ML-r²SCAN+rVV10 gives SbP (space group C2/m) an atomisation energy per atom including spin-orbit effects of 3.06 eV atom⁻¹.
ML-r²SCAN gives MoOF4 (space group I4) an atomisation energy per atom including spin-orbit effects of 4.69 eV atom⁻¹.
ML-r²SCAN predicts that Mn1 Mo1 Pt14 (space group P4/mmm) has an atomisation energy per atom including spin-orbit effects of 5.28 eV atom⁻¹.
ML-r²SCAN+rVV10 predicts that Ac1 K2 Sb1 Te4 (space group P2/m) has an atomisation energy per atom including spin-orbit effects of 3.31 eV atom⁻¹.
ML-r²SCAN predicts that Si1 Sn3 Ti5 (space group P6_3/mcm) has an atomisation energy per atom including spin-orbit effects of 4.66 eV atom⁻¹.
ML-r²SCAN predicts that Hf1 Ni1 Zn1 (space group P4/nmm) has an atomisation energy per atom including spin-orbit effects of 4.34 eV atom⁻¹.
ML-r²SCAN gives K2CuZnF6 (space group P4/mmm) an atomisation energy per atom including spin-orbit effects of 3.82 eV atom⁻¹.
ML-r²SCAN gives Au1 Cu2 Eu8 (space group Cm) an atomisation energy per atom including spin-orbit effects of 2.87 eV atom⁻¹.
ML-r²SCAN gives Sr2NiPt3Sb4 (space group Amm2) an atomisation energy per atom including spin-orbit effects of 4.09 eV atom⁻¹.
ML-r²SCAN predicts that Ba6 I1 O8 Sb1 (space group Fm-3m) has an atomisation energy per atom including spin-orbit effects of 4.95 eV atom⁻¹.
ML-r²SCAN predicts that Er1 Ga6 Ta1 (space group Amm2) has an atomisation energy per atom including spin-orbit effects of 3.87 eV atom⁻¹.
ML-r²SCAN gives Ca1 O6 Sc2 Zr1 (space group R3) an atomisation energy per atom including spin-orbit effects of 6.98 eV atom⁻¹.
ML-r²SCAN+rVV10 gives Bi1 Se1 Sn1 (space group P4/nmm) an atomisation energy per atom including spin-orbit effects of 2.84 eV atom⁻¹.
ML-r²SCAN+rVV10 gives Cu1 Sb1 Te1 (space group C2/m) an atomisation energy per atom including spin-orbit effects of 3.01 eV atom⁻¹.
ML-r²SCAN gives Pt1 Rh1 Si1 (space group Pnma) an atomisation energy per atom including spin-orbit effects of 5.76 eV atom⁻¹.
ML-r²SCAN+rVV10 gives As1 Bi7 Ca16 Sb16 (space group P4/mmm) an atomisation energy per atom including spin-orbit effects of 3.25 eV atom⁻¹.
ML-r²SCAN predicts that Y2Ag3Sb (space group P63/mmc) has an atomisation energy per atom including spin-orbit effects of 3.76 eV atom⁻¹.
ML-r²SCAN+rVV10 gives RbCuAu2O2 (space group Amm2) an atomisation energy per atom including spin-orbit effects of 3.69 eV atom⁻¹.
ML-r²SCAN+rVV10 predicts that Bi1 Pm4 Sn1 Te2 (space group P2/m) has an atomisation energy per atom including spin-orbit effects of 4.79 eV atom⁻¹.
ML-r²SCAN+rVV10 predicts that Cs3 S1 Se2 (space group Immm) has an atomisation energy per atom including spin-orbit effects of 2.83 eV atom⁻¹.
ML-r²SCAN predicts that B10 Cu3 Ga2 Pu2 (space group Cm) has an atomisation energy per atom including spin-orbit effects of 5.34 eV atom⁻¹.
ML-r²SCAN gives Pd1 S8 Ti5 (space group F-43m) an atomisation energy per atom including spin-orbit effects of 5.10 eV atom⁻¹.
ML-r²SCAN+rVV10 gives Au1 Sb5 Sn4 (space group I4/mmm) an atomisation energy per atom including spin-orbit effects of 3.03 eV atom⁻¹.
ML-r²SCAN predicts that B5 Ir11 Mg6 (space group Pmm2) has an atomisation energy per atom including spin-orbit effects of 5.55 eV atom⁻¹.
ML-r²SCAN predicts that C1 Nb1 Sc1 Zr1 (space group P-3m1) has an atomisation energy per atom including spin-orbit effects of 6.35 eV atom⁻¹.
ML-r²SCAN predicts that Ba2AuPd3Ge4 (space group P-4m2) has an atomisation energy per atom including spin-orbit effects of 4.15 eV atom⁻¹.
ML-r²SCAN predicts that La2Rh3AuBi4 (space group P-4m2) has an atomisation energy per atom including spin-orbit effects of 3.99 eV atom⁻¹.
ML-r²SCAN+rVV10 gives Ge3 Li2 Sr3 (space group Cmcm) an atomisation energy per atom including spin-orbit effects of 3.21 eV atom⁻¹.
ML-r²SCAN gives Au1 Cu3 Hf1 Pt5 Zr1 (space group P1) an atomisation energy per atom including spin-orbit effects of 5.46 eV atom⁻¹.
ML-r²SCAN+rVV10 predicts that Sr4SnTe5 (space group I4/mmm) has an atomisation energy per atom including spin-orbit effects of 3.91 eV atom⁻¹.
ML-r²SCAN gives As1 P1 Sb6 Y8 (space group Pmc2_1) an atomisation energy per atom including spin-orbit effects of 4.84 eV atom⁻¹.
ML-r²SCAN gives Ca1 Pt5 Y4 (space group P4/mmm) an atomisation energy per atom including spin-orbit effects of 5.60 eV atom⁻¹.